{"formula": "Ta₂O₅(100) [C2/c] covered by MnIr(112) [P4/mmm]", "xc": "ML-r2SCAN+rVV10 with HSE06 band edges", "remark": "this method failed a lab check", "hole barrier [eV]": 3.77}